Surrogate-model predictions

Ir(111) (Fm-3m)/AuSn4(001) (Ccce) stack by surrogate r²SCAN+rVV10 → work of separation 2.48 J/m^2